Estimates, from a fitted model

For each compound: ML-estimated dielectric constant; ML-estimated average volume per atom [Å³]; ML-estimated fundamental gap [electron volts]; ML-estimated energy of formation [eV/at.]
Co₃W₂Cl₆O₂₄ 6.5 14.2 3.59 -0.59
CsLiDyF₅ 7.5 16.8 9.62 -3.73
Li0.05Ti0.018Ge0.002Mg0.93O 11.6 9.4 6.28 -3.08
CuTa₂O₆ 28.4 11.4 2.59 -2.59
TiSiO₄ 11.9 10.8 4.21 -3.20
LuCl3O12 6.5 13.5 7.81 -0.62
Tl₂TcBr₆ 12.5 30 1.79 -0.80
YBSO₂ 9.0 17.3 4.13 -2.82
NiAlGeO₄(OH) 8.3 9.5 4.38 -2.12
CaTi4Ni3O12 56 10.1 2.25 -2.71
Ba₀.₂₉Zn₀.₇₁F₂ 9.3 13.3 7.30 -3.11
Tl₃Ti₀.₀₅V₀.₉₅S₄ 21.5 27 1.72 -0.61
Sb₂TeO₆ 19.5 14.1 3.40 -1.39
NaTa₀.₃₅Nb₀.₆₅O₃ 66 12.0 3.52 -2.77
Mg0.96Fe0.04O 10.5 9.4 5.01 -3.04
Zr₃SnS₈ 21.6 23 1.66 -1.46
LuNbO4Br 14.5 15.8 3.27 -2.97
Sr₂Ti(GeO₄)₂ 20.6 14.4 4.34 -2.77
Sc₂NiO₄ 12.9 11.3 3.36 -3.12
Cu₃TeS₆ 12.0 20 1.50 -0.17
TaI₃ 7.3 34 0.56 -0.54
YbTiPO₆ 16.2 11.6 3.61 -3.25
PrSc₃CrNi₄O₁₃ 16.0 10.9 1.90 -2.55
Sc2MnZn8B6O21 10.0 10.5 3.80 -2.48